Compound, Functional, ΔG_seg at grain boundaries [eV]
Pt alloyed with C (T = 750 K), ML-DFT (r2SCAN), -0.3